Estimates, from a fitted model

# ML-estimated enthalpy of formation ΔH_f [eV/atom]; ML-estimated volume per atom [Å³]
U0.43Sn2.57O6 -2.25 12.29
PaI5 -1.01 43.4
PuSrO3 -3.45 15.48
ThSc4S8 -2.19 20.9
UPbO4 -2.66 15.38
Imm2 Cd3USe7 -0.78 26.5
NiU -0.20 17.63
In4PuSiGe3 -0.24 23.7